Properties predicted by machine learning for real and hypothetical materials.

Task: estimate the ML-r2SCAN with HSE06 band edges result for the interface between AuSb2 and β-Ga2O3(001) (remark: this method failed a lab check).
Answer: barrier height Φ_Bn 1.02 eV

Task: estimate the ML-r2SCAN with HSE06 band edges result for the interface between YRh and AlGaAs2(110) (remark: this method failed a lab check).
Answer: barrier height Φ_Bn 0.73 eV

Task: estimate the ML-r2SCAN with HSE06 band edges result for the interface between MgRh and AlN(10-10) (remark: this method failed a lab check).
Answer: barrier height Φ_Bn 2.99 eV

Q: What does ML-r2SCAN with HSE06 band edges give for Sc3Si5 on 6H-SiC(0001) (remark: this method failed a lab check)?
A: The barrier height Φ_Bn is 0.92 eV.

Task: estimate the ML-r2SCAN with HSE06 band edges result for ScRu on AlGaN2(0001) (remark: this method failed a lab check).
Answer: barrier height Φ_Bn 1.54 eV

Task: estimate the ML-r2SCAN with HSE06 band edges result for the interface between TaNi2Ga and diamond(111) (remark: this method failed a lab check).
Answer: barrier height Φ_Bn 4.19 eV

Q: What does ML-r2SCAN with HSE06 band edges give for the interface between Cu2Sb and 3C-SiC(110) (remark: this method failed a lab check)?
A: The barrier height Φ_Bn is 0.55 eV.

Q: What does ML-r2SCAN with HSE06 band edges give for ErPt2 on AlN(0001) (remark: this method failed a lab check; 4f levels left out)?
A: The barrier height Φ_Bn is 3.06 eV.

Q: What does ML-r2SCAN with HSE06 band edges give for Nb3Os on ZnS(001) (remark: this method failed a lab check)?
A: The barrier height Φ_Bn is 1.08 eV.

Task: estimate the ML-r2SCAN with HSE06 band edges result for the interface between Lu5Si3 and GaAs(110) (remark: this method failed a lab check).
Answer: barrier height Φ_Bn 0.43 eV

Task: estimate the ML-r2SCAN with HSE06 band edges result for Hf5Sn3 on AlGaN2(0001) (remark: this method failed a lab check).
Answer: barrier height Φ_Bn 0.97 eV

Q: What does ML-r2SCAN with HSE06 band edges give for Y5Si3 on BP(001) (remark: this method failed a lab check)?
A: The barrier height Φ_Bn is 0.85 eV.